Estimated by a model fitted to DFT

Q: What does ML-DFT-HSE06 give for a Sr$_\text{Ga}$-K$_\text{i}$ pair in gallium monoarsenide?
A: The association energy (E$_{F}$ at midgap, positive means attraction) is 0.48 eV.

Task: estimate the ML-DFT-HSE06 result for La on Al's site next to Zn on Al's site in wurtzite AlN in P63mc.
Answer: association energy ((La$_\text{Al}$-Zn$_\text{Al}$) (q = +1) formed from La$_\text{Al}$ (q = +1) + Zn$_\text{Al}$ (q = 0), positive means attraction) 0.49 eV

Q: What does surrogate DFT-HSE06 give for a Mn$_\text{Hf}$-P$_\text{O}$ pair in monoclinic hafnium(IV) oxide (remark: shallow levels aren't counted)?
A: The transition level (7+/6+) above E$_{v}$ is 0.22 eV.

Q: What does ML-predicted DFT-r2SCAN give for Ba migration by the interstitial mechanism in Y3Al5O12 in Ia-3d (garnet, charge +2)?
A: The migration barrier is 1.33 eV.

Task: estimate the ML-predicted DFT-HSE06 result for La on Sn's site next to interstitial C in rutile SnO2 in P42/mnm (remark: shallow levels aren't counted).
Answer: transition level (3+/1+) above E$_{v}$ 2.28 eV

Q: What does ML-DFT-HSE06 give for a Hf$_\text{In}$-Li$_\text{In}$ pair in indium monophosphide?
A: The association energy (neutral defects, positive means attraction) is 1.62 eV.

Q: What does surrogate DFT-HSE06 give for B on C's site next to Zn on C's site in 3C-SiC in F-43m?
A: The association energy ((B$_\text{C}$-Zn$_\text{C}$) (q = 0) formed from B$_\text{C}$ (q = -1) + Zn$_\text{C}$ (q = +1), positive means attraction) is 1.2 eV.

Task: estimate the ML-estimated DFT-r2SCAN result for Y migration by the vacancy mechanism in Si in Fd-3m (diamond-cubic, on Si's site, paired with a vacancy of Si, charge -1).
Answer: migration barrier 2.33 eV

Task: estimate the estimated DFT-HSE06 result for a Ta$_\text{Ca}$-Y$_\text{Ca}$ pair in α-calcium difluoride (remark: shallow levels aren't counted).
Answer: double donor level (2+/1+) above E$_{v}$ 7.5 eV

Q: What does estimated DFT-HSE06 give for Li on Ga's site next to Sn on In's site in CuAu-I ordered InGaAs2 in P-4m2 (an ordered alloy)?
A: The association energy (neutral defects, positive means attraction) is 0.96 eV.

Q: What does estimated DFT-HSE06 give for a C$_\text{Ge}$-Cu$_\text{i}$ pair in germanium?
A: The association energy (E$_{F}$ at the CBM, positive means attraction) is 0.03 eV.

Task: estimate the ML-predicted DFT-HSE06 result for Ca on Si's site next to S on Ge's site in zinc-blende SiGe in F-43m (an ordered alloy).
Answer: association energy ((Ca$_\text{Si}$-S$_\text{Ge}$) (q = +1) formed from Ca$_\text{Si}$ (q = -1) + S$_\text{Ge}$ (q = +2), positive means attraction) 1.99 eV